# Surrogate-model predictions for materials that may not exist (not calculations)

At the ML-r2SCAN meta-GGA level, Fe₂B on GaP(001) shows an energy per unit interface area of 2.33 J/m2.
At the ML-r²SCAN+rVV10 level, monolayer GeS on Mo(110) shows an unrelaxed separation energy per unit area of 4.21 J/m2.
At the ML-r2SCAN meta-GGA level, melt-quenched amorphous 29.9Al₂O₃-55.8MgO-14.3SiO₂ (mol%) (remark: a learned potential made the glass) shows a form. energy of -3.00 eV per atom.
At the ML-r²SCAN+rVV10 level, melt-quenched amorphous W₀.₉₁Lu₀.₀₆Sr₀.₀₃O₁.₈₃₃N₀.₆₇₈ (remark: a learned potential made the glass) shows an energy of formation from the elements of -1.94 eV per atom.
At the ML-r²SCAN+rVV10 level, BL TaF₄ (remark: this method failed a lab check) shows an ideal work of separation of 0.444 J/m2.
At the ML-r²SCAN with HSE06's shift level, melt-quenched amorphous 68.4SiO₂-17.8Nb₂O₅-13.8Bi₂O₃ (mol%) (remark: a learned potential made the glass; this method failed a lab check) shows a predicted band gap energy by the Tauc method of 4.37 eV.
At the ML-r2SCAN meta-GGA level, Np₃CdK₂O₁₂ (space group C2/m, #12) shows a G of 24.1 GPa.
According to ML-r2SCAN meta-GGA, Mg at infinite dilution in W has a solution energy relative to the elemental solute of 1.34 eV.
According to ML-r2SCAN meta-GGA, the (10-1) surface of LaSr₂SbO₆ (space group P2₁/c, #14) (from the bulk band edges) has a valence band maximum below the vacuum level of 5.68 eV.
According to ML-r²SCAN+U, Rb3Zn2NiF9 (space group P-3m1) has an effective mass of holes of 3.21 m₀.
At the ML-r2SCAN meta-GGA level, Co₂Ni₃Ag (space group P6/mmm, #191) shows an unscreened plasma frequency of 5.89 eV.
At the ML-r2SCAN meta-GGA level, Pt₁₈Ir₁₂Bi₅Sn₅ (space group I4mm, #107) shows a G of 65 GPa.
At the ML-r2SCAN meta-GGA level, Sc₃In on 6H-SiC(0001) shows an energy per unit interface area of 0.50 J/m2.
At the ML-r²SCAN, without spin-orbit coupling, over all directions level, LaSbS3 (space group Pnma) shows a m_e* of 0.64 m₀.
According to ML-r2SCAN meta-GGA, Ru2P on BP(001) has an energy per unit interface area of 1.12 J/m2.
At the ML-r²SCAN+rVV10 with HSE06 band edges level, the Ni(111)/berlinite-structured GaPO₄(01−12) interface shows a φ_Bn of 2.54 eV.